Estimates from a network trained on simulations for known or invented materials (not calculations)

amorphous Te0.5Bi0.43Se0.07; ML-r2SCAN+rVV10 (remark: a learned potential made the glass); formation energy per atom -0.1 eV/atom
CsRb7Lu8Cd8Te21Se3 (P312), Lu migration by the vacancy mechanism, charge: 2, path: the easiest; ML-r2SCAN+rVV10 on a learned potential's paths; migration energy barrier 1.7 eV
Mg8Pd7PSn16 (I-4m2); ML-r²SCAN; bulk modulus K 72 GPa
ScAg on Cd2SeTe(110); ML-r2SCAN with HSE06 band edges (remark: this method failed a lab check); n-type Schottky barrier -0.3 eV
Ti3Al6Ag7Au7 (P-31m); ML-r²SCAN; formation energy per atom -0.3 eV/atom
AlVO4 (aluminium vanadate) (Pbcn), migration of the aluminum vacancy, ion charge: 3, path: the easiest; ML-HSE06 on a learned potential's paths; migration energy barrier 1.7 eV
TiRh3La2 (Cmmm); ML-r²SCAN; plasma energy ħω_p 3.5 eV
TaMoN on a 4H-SiC(000-1) substrate; ML-r2SCAN with HSE06 band edges (remark: this method failed a lab check); n-type Schottky barrier 1.3 eV